Learned estimates of DFT results (not simulated directly):

With ML-r2SCAN+rVV10 with HSE06 band edges, we obtain for fluorite-structured CaF₂(110) with a Pt(111) overlayer an electron barrier height of 5.62 eV.
Calculations on orthorhombic perovskite-structured LaScO₃(100) with an In(101) overlayer with ML-r2SCAN+rVV10 with HSE06 band edges yield an electron barrier height of 2.09 eV.
With ML-r2SCAN+rVV10 with HSE06 band edges, we obtain for rock salt-structured BaO(001) with a Co(0001) overlayer an electron barrier height of 1.30 eV.
Calculations on rock salt-structured CaO(110) with an Au(111) overlayer with ML-r2SCAN+rVV10 with HSE06 band edges yield an electron barrier height of 2.85 eV.
Calculations on rutile-structured SnO₂(100) with a NiAl(110) overlayer with ML-r2SCAN+rVV10 with HSE06 band edges yield an electron barrier height of -0.47 eV.
Calculations on Bi(0001) on BaSO4(001) (baryte structure) with ML-r2SCAN+rVV10 with HSE06 band edges yield an electron barrier height of 4.30 eV.
With ML-r2SCAN+rVV10 with HSE06 band edges, we obtain for orthorhombic perovskite-structured LaInO₃(100) with an Au(001) overlayer an electron barrier height of 2.03 eV.
Calculations on scheelite-structured LiYF₄(101) with a Bi(0001) overlayer with ML-r2SCAN+rVV10 with HSE06 band edges yield an electron barrier height of 4.20 eV.
With ML-r2SCAN+rVV10 with HSE06 band edges, we obtain for lithiophosphate-structured Li₃PO₄(110) with a V(110) overlayer an electron barrier height of 3.49 eV.
Calculations on wurtzite-structured BeO(101̄0) with a Nb(110) overlayer with ML-r2SCAN+rVV10 with HSE06 band edges yield an electron barrier height of 4.82 eV.
With ML-r2SCAN+rVV10 with HSE06 band edges, we obtain for orthorhombic perovskite-structured LaScO₃(001) with an Al(111) overlayer an electron barrier height of 1.71 eV.
With ML-r2SCAN+rVV10 with HSE06 band edges, we obtain for wolframite-structured ZnWO₄(010) with an Ag(111) overlayer an electron barrier height of 0.68 eV.
Calculations on calcite-structured MgCO₃(101̄4) with a Ta(110) overlayer with ML-r2SCAN+rVV10 with HSE06 band edges yield an electron barrier height of 2.25 eV.
Calculations on Ir(111) on BeAl2O4(101) (olivine structure) with ML-r2SCAN+rVV10 with HSE06 band edges yield an electron barrier height of 5.15 eV.
Calculations on orthorhombic perovskite-structured SrSnO₃(001) with an Ir(111) overlayer with ML-r2SCAN+rVV10 with HSE06 band edges yield an electron barrier height of 0.73 eV.
With ML-r2SCAN+rVV10 with HSE06 band edges, we obtain for Mg(0001) on Sr2TiO4(001) (K2NiF4 structure) an electron barrier height of -0.04 eV.
Calculations on cuprite-structured Cu₂O(111) with a Rh(001) overlayer with ML-r2SCAN+rVV10 with HSE06 band edges yield an electron barrier height of 1.13 eV.
With ML-r2SCAN+rVV10 with HSE06 band edges, we obtain for GeO₂(110) (rutile type) with an Au(001) overlayer an electron barrier height of 0.50 eV.
With ML-r2SCAN+rVV10 with HSE06 band edges, we obtain for C(001) (diamond type) with a Zn(0001) overlayer an electron barrier height of 4.34 eV.
With ML-r2SCAN+rVV10 with HSE06 band edges, we obtain for lithium niobate-structured LiNbO₃(112̄0) with a Fe(110) overlayer an electron barrier height of 0.94 eV.
With ML-r2SCAN+rVV10 with HSE06 band edges, we obtain for SnO2-terminated cubic perovskite-structured BaSnO₃(001) with an Ir(001) overlayer an electron barrier height of 0.39 eV.
Calculations on Al3Sc(111) on YOF(0001) (rhombohedral oxyfluoride structure) with ML-r2SCAN+rVV10 with HSE06 band edges yield an electron barrier height of 2.32 eV.
With ML-r2SCAN+rVV10 with HSE06 band edges, we obtain for scheelite-structured SrMoO₄(112) with a W(110) overlayer an electron barrier height of 0.84 eV.
Calculations on orthorhombic perovskite-structured YAlO₃(010) with an Al(111) overlayer with ML-r2SCAN+rVV10 with HSE06 band edges yield an electron barrier height of 3.21 eV.
Calculations on In(101) on LiCl(001) (rock salt structure) with ML-r2SCAN+rVV10 with HSE06 band edges yield an electron barrier height of 3.65 eV.
Calculations on rock salt-structured LiCl(110) with a Mg(0001) overlayer with ML-r2SCAN+rVV10 with HSE06 band edges yield an electron barrier height of 3.32 eV.
With ML-r2SCAN+rVV10 with HSE06 band edges, we obtain for Ta(110) on ZnF2(110) (rutile structure) an electron barrier height of 1.39 eV.
Calculations on andalusite-structured Al₂SiO₅(001) with a Rh(111) overlayer with ML-r2SCAN+rVV10 with HSE06 band edges yield an electron barrier height of 3.97 eV.
With ML-r2SCAN+rVV10 with HSE06 band edges, we obtain for lithium niobate-structured LiTaO₃(101̄0) with a Nb(110) overlayer an electron barrier height of 0.84 eV.
With ML-r2SCAN+rVV10 with HSE06 band edges, we obtain for wolframite-structured InTaO₄(010) with a Cd(0001) overlayer an electron barrier height of 1.85 eV.
Calculations on HfO₂(001) (baddeleyite type) with an Al₃Sc(111) overlayer with ML-r2SCAN+rVV10 with HSE06 band edges yield an electron barrier height of 1.34 eV.
Calculations on orthorhombic perovskite-structured LaInO₃(100) with a Fe(110) overlayer with ML-r2SCAN+rVV10 with HSE06 band edges yield an electron barrier height of 1.01 eV.